These calculated values have been blurred a little, so none is exact.

For the hole barrier for Cr3Si on a Si (111) substrate, with As segregated at the interface (remark: this method failed its lab check), the approximate r²SCAN with HSE06 band edges value is 0.2 eV.
In this work, the hole barrier for a Fe (100) contact to MoSe2 monolayer (remark: this method failed a lab check: a barrier's change between two contacts, against spectra) at the approximate r²SCAN+rVV10 with HSE06 band edges level is 1.67 eV.
For Be on GaSb(001) (remark: this method failed a lab check: a barrier's change between two contacts on one III–V crystal; this method failed a lab check: a barrier's change between two nitrides or other such compounds on Si or Ge), the hole barrier expected from approximate r²SCAN with HSE06 band edges is about 0.12 eV.
The hole barrier for LaIr5 on a ZnO (10-10) substrate (remark: this method failed its lab check), according to approximate r²SCAN with HSE06 band edges, is about 2.78 eV.
Based on approximate r²SCAN with HSE06 band edges, the hole barrier for NiSi on a Si (110) substrate, with Hf segregated at the interface (remark: this method failed its lab check) is estimated at about 0.99 eV.
For largely disordered Al3Y on amorphous HfSiO4 with 4.5 O/nm² between them (remark: a learned potential made the glass; doubtful), the approximate r²SCAN with HSE06 band edges hole barrier is 5.5 eV.
Within approximate r²SCAN+rVV10 with HSE06 band edges, the hole barrier for F-43m LiAlSi (110) with a P-3m1 HfTe2 (0001) overlayer (remark: this method failed a lab check: a barrier's change between two metals on one substrate) comes to about -0.34 eV.
The short answer is that the approximate r²SCAN with HSE06 band edges hole barrier for Sr on an O-terminated diamond (110) substrate (remark: this method failed its lab check) is 3.2 eV.
We report the approximate r²SCAN+rVV10 with HSE06 band edges hole barrier for monolayer MoSSe (S side down) on Sb(0001) (remark: this method failed a lab check: a barrier's change between two contacts, against spectra) as 1.4 eV.
If approximate r²SCAN with HSE06 band edges is used for Zr3Si2 on a CdZnTe2 (001) substrate (remark: this method failed its lab check), the resulting hole barrier is about 2.0 eV.
For the hole barrier of amorphous Ga2Zn2O5 on monolayer MoS2 (remark: a learned potential made the glass; this method failed its lab check), approximate r²SCAN with hybrid band edges yields 1.46 eV.
If you need the hole barrier for monolayer BiOI on Cr(100) (remark: this method failed a lab check: a barrier's change between two contacts, against spectra), approximate r²SCAN+rVV10 with HSE06 band edges gives about 2.82 eV.
Note that the approximate r²SCAN with HSE06 band edges hole barrier for ZrAl3 on a Ga2AsP (001) substrate (remark: this method failed its lab check) is 0.8 eV.
For a system consisting of P-3m1 Ho2O2Se (01-11) with a Fm-3m HoTe (100) overlayer (remark: this method failed a lab check: a barrier's change between two metals on one substrate; 4f levels left out), the approximate r²SCAN+rVV10 with HSE06 band edges hole barrier is about 1.87 eV.
Using approximate r²SCAN with HSE06 band edges, we find that the hole barrier for YAu on a H-terminated diamond (111) substrate (remark: this method failed its lab check) is about 1.29 eV.
When Imma Zn2SnO4 (010) [spinel (110)] with a R-3m LiPb (11-20) overlayer (remark: this method failed a lab check: a barrier's change between two metals on one substrate) is treated with approximate r²SCAN+rVV10 with HSE06 band edges, the hole barrier is about 2.49 eV.
